formula, symmetry, case, method, remark, result
MnFe3As2, Pm, -, ML-r²SCAN, -, cohesive energy Ec 3.93 eV atom⁻¹
InZn2PS2, Cmc21, "Si(P), in the growth limit that most favours this defect", ML-r2SCAN+rVV10 with HSE06 band edges, further charges may be stable, ΔEf(q = -1) with the Fermi energy at the VBM 2.47 eV
Cr2GdCaO8, F222, -, ML-r2SCAN+U, -, splitting between the lowest CB and the next like-spin CB 0.20 eV
Ga3Co2Ti3, P-62m, -, ML-r²SCAN, -, single-crystal elastic constant C44 89.6 GPa
CuSn9H2C6Cl3O16, C2/c, -, ML-r2SCAN+rVV10, -, estimated derivative of the band gap with respect to ln V 2.42 eV
Pt4Lu6O17, P2/c, -, ML-r²SCAN, -, ε_ionic 9.3
YGeAu2Ga2, P-3m1, -, ML-r²SCAN, -, reflectivity (633 nm) 66.3 %
SnV5N2, Immm, -, ML-r²SCAN, -, "absorption cross section per particle volume (C_abs/V) for a small sphere immersed in water, 400 to 700 nm 13.2 μm²/μm³"